Machine-learning estimates (not simulated directly).

Task: estimate the ML-r²SCAN result for ScGe on InAlP2(001).
Answer: interface energy -0.39 J/m^2

Task: estimate the ML-PBEsol result for BaLa3GeN2 (space group Cmcm).
Answer: shear modulus of elasticity 29.4 GPa

Q: What does ML-r²SCAN give for the (10-13) face of Ca$_2$MgPt$_3$ (space group P-3m1)?
A: The surface energy σ is 0.96 J/m^2.

Task: estimate the ML-HSE06 result for O on Se's site in Cu2Al2Se3S (space group C2) (remark: further charges may be stable).
Answer: trap level E$_t$ − E$_v$ (0/-1) 2.06 eV